ML-r²SCAN with HSE06 band edges gives the Nb3Ir/GaAs(100) contact (remark: this method failed a lab check) an electron barrier of 0.6 eV.
ML-r²SCAN with HSE06 band edges predicts that the AuCu/GaN(0001) contact (remark: this method failed a lab check) has an electron barrier of 1.0 eV.
ML-r²SCAN with HSE06 band edges gives the Hf4CuSi4/AlGaN2(000-1) contact (remark: this method failed a lab check) an electron barrier of 1.6 eV.
ML-r²SCAN with HSE06 band edges gives the Ni3Si/InGaP2(110) contact (remark: this method failed a lab check) an electron barrier of 0.8 eV.
ML-r²SCAN with HSE06 band edges predicts that the ZrAl3/InGaAs2(110) contact (remark: this method failed a lab check) has an electron barrier of -0.1 eV.
ML-r²SCAN with HSE06 band edges predicts that the ZrNi2Si2/CdSe(0001) contact (remark: this method failed a lab check) has an electron barrier of -0.4 eV.
ML-r²SCAN with HSE06 band edges gives the ZrVSi/Si(111) contact, with Al segregated at the interface (remark: this method failed a lab check) an electron barrier of 0.4 eV.
ML-r²SCAN with HSE06 band edges predicts that the Cr/3C-SiC(100) contact (remark: this method failed a lab check) has an electron barrier of 0.4 eV.
ML-r²SCAN with HSE06 band edges predicts that ZrNi2Ga on Si(001) (remark: this method failed a lab check) has an electron barrier of 0.3 eV.
ML-r²SCAN with HSE06 band edges predicts that the Ta2B/AlGaN2(10-10) contact (remark: this method failed a lab check) has an electron barrier of 1.5 eV.
ML-r²SCAN with HSE06 band edges predicts that the RhSn/Si(100) contact, with Sb segregated at the interface (remark: this method failed a lab check) has an electron barrier of 0.5 eV.
ML-r²SCAN with HSE06 band edges gives Ti3Ir on Si(001) (remark: this method failed a lab check) an electron barrier of 0.3 eV.